Pm-3m ScPt(111) on Fm-3m MnS(100) by ML-r²SCAN+rVV10 with HSE06 band edges (remark: this method failed a lab check) → electron barrier 1.38 eV